ZrTm4N5(001) surface (No. 12)
functional: ML-r2SCAN meta-GGA
E_vac − E_F: 2.8 eV

BeB3N4(0001) surface (No. 164)
functional: ML-DFT (PBEsol)
E_vac − E_F: 5.9 eV

Sn8Cu19Zn8(100) surface (No. 202)
functional: ML-DFT (PBEsol)
E_vac − E_F: 4.5 eV

Ir6Re2In3La6(10-11) surface (No. 162)
functional: ML-r2SCAN meta-GGA
E_vac − E_F: 2.9 eV

IrMgLa3(10-10) surface (No. 189)
functional: ML-r2SCAN meta-GGA
E_vac − E_F: 2.7 eV

Mn2Zr3N5 (C2/m), (20-3) surface
functional: ML-r2SCAN meta-GGA
E_vac − E_F: 2.9 eV

ScOsLa2(100) surface (No. 11)
functional: ML-r2SCAN meta-GGA
E_vac − E_F: 2.6 eV

Ru2As(211) surface (No. 225)
functional: ML-r2SCAN meta-GGA
E_vac − E_F: 4.7 eV

Co2TiB4(013) surface (No. 71)
functional: ML-r2SCAN+rVV10
E_vac − E_F: 4.7 eV

Mn7In6 (R-3m), (01-15) surface
functional: ML-r2SCAN meta-GGA
E_vac − E_F: 4.1 eV

SnRuMg(031) surface (No. 2)
functional: ML-DFT (PBEsol)
E_vac − E_F: 4.2 eV

ZnNi2Mn3(110) surface (No. 123)
functional: ML-r2SCAN meta-GGA
E_vac − E_F: 4.5 eV